Estimated by a model fitted to DFT

Formula & Space group & Case & Functional & Remark & Result \\
\hline
zinc-blende ZnS & - & complex of Si occupying one Zn site and a single Nb atom replacing Zn at nearest-neighbour separation & ML-estimated HSE06 & shallow levels aren't counted & ε(+1/0) above the valence band maximum 2.6 eV \\
diamond cubic Si & - & complex of an Ag_Si substitution and interstitial oxygen & ML-estimated HSE06 & shallow levels aren't counted & 0/-1 level, VBM-referenced 0.79 eV \\
hexagonal La2O3 & P-3m1 & Mg on La's site next to Sr on La's site & ML-estimated HSE06 & - & stabilization energy of the pair in Mg_La(-1) + Sr_La(-1) → Mg_La–Sr_La(-2) 0.03 eV \\
wurtzite GaN & - & copper at a gallium site next to phosphorus in place of one gallium atom & ML-predicted HSE06 & - & stabilization energy of the pair in Cu_Ga(-1) + P_Ga(+2) → Cu_Ga–P_Ga(+1) 1.23 eV \\
C & Fd-3m & S atom occupying a C site next to a Cu_i interstitial & ML-estimated HSE06 & - & binding energy at E_F = the conduction band's bottom 2.47 eV \\
GaP & - & substitutional W on the Ga sublattice diffusing with a Ga vacancy in the 0 charge state, zinc-blende & estimated r2SCAN & - & activation energy for migration 2.43 eV \\
monoclinic ZrO2 & - & substitutional Fe on the Zr site as a nearest neighbour of the Ti_Zr substitutional defect & ML-HSE06 & - & complex binding energy with E_F at the conduction band's bottom -0.36 eV \\
TiO2 & - & F_int in the -1 charge state, anatase & estimated HSE06 & - & rate-limiting migration barrier 0.55 eV \\
4H-SiC & - & defect pair of a Ga-for-Si substitution and a vanadium-for-Si substitution & ML-predicted HSE06 & shallow levels aren't counted & acceptor ionization energy (0/-1) 1.57 eV \\
wurtzite AlN & - & first-neighbour pair formed by Mn substituting for Al and a vacant Al site & surrogate HSE06 & - & complex binding energy, Mn_Al(+1) + v_Al(+1) → Mn_Al–v_Al(+2) 0.38 eV \\
Ge & Fd-3m & interstitial C diffusion, diamond-cubic, charge -2 & surrogate HSE06 & - & migration energy 0.71 eV \\
bixbyite Y2O3 & - & diffusing Se interstitials in the +4 charge state & ML-r2SCAN & - & hopping barrier for long-range diffusion 2.08 eV \\